| Compound | Space group | Functional | Bulk modulus B$_0$ [GPa] |
|---|---|---|---|
| La3AsSe4 | Cmmm | ML-r2SCAN+rVV10 | 56 |
| HoMn$_2$Si$_2$ | I4/mmm | ML-r²SCAN | 110 |